Estimates for ideal, clean interfaces

We ran ML-estimated r2SCAN+rVV10 on a tetragonal BaTiO3(210)/cubic CdSe(110) stack and found that its work of separation is 0.78 J/m².